Within ML-r2SCAN+rVV10 with HSE06 band edges, a film of P-6m2 WC(10-10) on Fm-3m CeO$_2$(110) (remark: this method failed a lab check) is found to have a Schottky barrier height for electrons of 1.1 eV.
Within ML-r²SCAN, Sr$_{0.87}$Li$_{0.13}$O$_{0.935}$ glass (remark: a learned potential made the glass) is found to have a total dielectric constant (electronic + ionic) of 14.
Within ML-r2SCAN+U, LiMo$_3$In$_4$(PIn$_4$)$_3$ (#2) is found to have an elastic shear modulus of 24 GPa.
Within ML-r²SCAN, amorphous SiO$_2$/HfO$_2$ with a mixed-oxide dipole layer (50% Li, 50% V) (remark: a learned potential made the glass; this method failed a lab check; the HfO2 is largely crystalline) is found to have a ΔV$_T$ of -0.72 V.
Bi6TiO8(PO4)2 (C2) was studied in ML-HSE, where its high-frequency dielectric constant equals 4.6.
the TiCoNiGe(001) surface (#119) was studied in ML-r²SCAN, where its work function φ equals 4.5 eV.
Within ML-r²SCAN, CuBiSe$_2$ (#156) is found to have an elastic shear modulus of 21 GPa.
Within ML-r²SCAN, glassy Co$_{0.74}$Hf$_{0.15}$Ge$_{0.11}$ (remark: a learned potential made the glass) is found to have a ΔE$_f$ of -0.1 eV atom⁻¹.